ML-r²SCAN+rVV10 with HSE06 band edges predicts that a magnesium substitutional on indium in InAl2Sb3 (space group Cc, monoclinic) (remark: further charges may be stable) has a transition level above valence band (+1/0) of 0.0 eV.

ML-r²SCAN with HSE06 band edges predicts that a nitrogen vacancy in Zr2N2S (space group Immm, orthorhombic) (remark: further charges may be stable) has a transition level above valence band (+1/0) of 2.6 eV.

ML-r²SCAN with HSE06 band edges gives a selenium substitutional on phosphorus in ZnGeAsP (space group Cc, monoclinic) (remark: further charges may be stable) a transition level above valence band (+1/0) of 1.4 eV.

ML-r²SCAN with HSE06 band edges predicts that a fluorine substitutional on oxygen in CoO2 (space group Pa-3, cubic) (remark: further charges may be stable) has a transition level above valence band (+1/0) of 1.5 eV.